Estimated by a model fitted to DFT

diamond cubic Si (space group Fd-3m), complex formed by Sb on a lattice site and the vanadium interstitial by ML-predicted HSE06 (remark: shallow levels aren't counted) => (+1/0) defect level above the top of the valence band 0.95 eV
wurtzite AlN (space group P63mc), Ti on Al's site next to interstitial K by ML-predicted HSE06 (remark: shallow levels aren't counted) => (+2/+1) defect level below the bottom of the conduction band 2.74 eV
α-Al2O3 (space group R-3c), Fe–Nb defect pair (FeAl–NbAl) by ML-HSE06 (remark: shallow levels aren't counted) => (−1/−2) defect level above the top of the valence band 7.15 eV
monoclinic ZrO2 (space group P21/c), Ge–S defect pair (GeZr–SO) by ML-HSE06 => pair binding energy (energy released on pairing) for (Ge(Zr)-S(O)) (q = +2) from Ge(Zr) (q = 0) + S(O) (q = +2) 1.52 eV
4H-SiC, Be–N defect pair (Be(i)–N(i)) by ML-estimated HSE06 => pair binding energy (energy released on pairing) for (Be(i)-N(i)) (q = -1) from Be(i) (q = 0) + N(i) (q = -1) 1.54 eV
zinc-blende InP (space group F-43m), diffusion of In-site Lu via In vacancies, 3- charge state by estimated HSE06 => migration barrier 1.83 eV
quartz (SiO2) (space group P3221), Cr–Cu defect pair (Cr(i)–Cu(i)) by ML-predicted HSE06 => pair binding energy (energy released on pairing) for (Cr(i)-Cu(i)) (q = -1) from Cr(i) (q = 0) + Cu(i) (q = -1) 1.05 eV
wurtzite GaN (space group P63mc), diffusion of Ga-site W via Ga vacancies, 3- charge state by ML-estimated r2SCAN => migration barrier 2.57 eV
rutile SnO2, As–C defect pair (As(O)–C(i)) by ML-predicted HSE06 => pair binding energy (energy released on pairing) for Fermi level at the conduction band minimum 1.26 eV
monoclinic HfO2 (space group P21/c), diffusion of O-site P via O vacancies, 1+ charge state by ML-r2SCAN => migration barrier 2.6 eV
zinc-blende GaP (space group F-43m), Na diffusing interstitially, 1+ charge state by ML-predicted r2SCAN => migration barrier 1 eV
CuAu-I ordered InGaAs2 (space group P-4m2), Be–K defect pair (Be(Ga)–K(i)), ordered arrangement of the alloy atoms by estimated HSE06 => pair binding energy (energy released on pairing) for Fermi level at the valence band maximum 0.36 eV
rutile GeO2 (space group P42/mnm), diffusion of Ge-site Ga via Ge vacancies, 5- charge state by ML-r2SCAN => migration barrier 2.47 eV
Hf1 O4 Zr1 (space group Pc), Ca–Te defect pair (CaHf–TeO), ordered arrangement of the alloy atoms by ML-estimated HSE06 (remark: shallow levels aren't counted) => (+4/+2) defect level above the top of the valence band 1.45 eV
Ca1 F2 (space group Fm-3m), P–Zr defect pair (PCa–ZrCa) by estimated HSE06 => pair binding energy (energy released on pairing) for (P(Ca)-Zr(Ca)) (q = 0) from P(Ca) (q = -1) + Zr(Ca) (q = +1) 1.69 eV
wurtzite ZnO (space group P63mc), F–Si defect pair (FO–SiZn) by ML-predicted HSE06 => pair binding energy (energy released on pairing) for (F(O)-Si(Zn)) (q = +3) from F(O) (q = +1) + Si(Zn) (q = +2) -1.35 eV
molybdenite (MoS2) (space group P63/mmc), La–Mg defect pair (LaMo–MgMo) by estimated HSE06 => pair binding energy (energy released on pairing) for (La(Mo)-Mg(Mo)) (q = -3) from La(Mo) (q = -1) + Mg(Mo) (q = -2) -0.12 eV
Cu2 O1 (space group Pn-3m), As–F defect pair (AsCu–FO) by ML-estimated HSE06 (remark: shallow levels aren't counted) => acceptor ionization energy (0/−1) 1.75 eV
tetragonal SnO (space group P4/nmm), diffusion of O-site C via O vacancies, 2- charge state by surrogate r2SCAN => migration barrier 2.05 eV
garnet Y3Al5O12 (space group Ia-3d), Zr diffusing interstitially, 2+ charge state by estimated HSE06 => migration barrier 1.46 eV
C-type Y2O3, Hf–W defect pair (HfY–WY) by surrogate HSE06 => pair binding energy (energy released on pairing) for (Hf(Y)-W(Y)) (q = +2) from Hf(Y) (q = +1) + W(Y) (q = +1) -0.04 eV
zinc-blende GaAs (space group F-43m), Se–Fe defect pair (Se(As)–Fe(i)) by surrogate HSE06 => pair binding energy (energy released on pairing) for (Se(As)-Fe(i)) (q = +2) from Se(As) (q = +1) + Fe(i) (q = +1) -0.37 eV
tetragonal SrTiO3, B–Si defect pair (BTi–SiTi) by ML-HSE06 => pair binding energy (energy released on pairing) for Fermi level at the conduction band minimum 0.09 eV
hexagonal La2O3, K–O defect pair (K(i)–O(i)) by surrogate HSE06 => pair binding energy (energy released on pairing) for neutral pair from neutral constituents 2.63 eV
rock-salt MgO, S–Cl defect pair (S(O)–Cl(i)) by ML-estimated HSE06 => pair binding energy (energy released on pairing) for (S(O)-Cl(i)) (q = +2) from S(O) (q = +1) + Cl(i) (q = +1) 0.49 eV
beta-Si3N4 (space group P63/m), Ga on N's site next to K on Si's site by ML-predicted HSE06 (remark: shallow levels aren't counted) => (−2/−3) defect level above the top of the valence band 4.36 eV
Ga1 In1 O4 Zn1 (space group P2/m), As–Lu defect pair (AsO–LuGa), ordered arrangement of the alloy atoms by ML-HSE06 => pair binding energy (energy released on pairing) for neutral pair from neutral constituents 0.04 eV
hexagonal BN (space group P63/mmc), Pt diffusing interstitially, 2+ charge state by ML-r2SCAN => migration barrier 0.59 eV
O4 Si1 Zr1 (space group I41/amd), Cd–Zn defect pair (CdZr–ZnZr) by estimated HSE06 (remark: shallow levels aren't counted) => (−1/−2) defect level below the bottom of the conduction band 5.26 eV
anatase (TiO2), N–N defect pair (N(O)–N(i)) by ML-estimated HSE06 => pair binding energy (energy released on pairing) for (N(O)-N(i)) (q = +8) from N(O) (q = +5) + N(i) (q = +3) -0.72 eV
C (space group Fd-3m), complex formed by Zn on a lattice site and the vanadium interstitial by estimated HSE06 (remark: shallow levels aren't counted) => acceptor ionization energy (0/−1) 3.34 eV
monoclinic Ga2O3, Ag–Mg defect pair (AgGa–MgGa) by ML-predicted HSE06 (remark: shallow levels aren't counted) => (+1/0) defect level above the top of the valence band 0.65 eV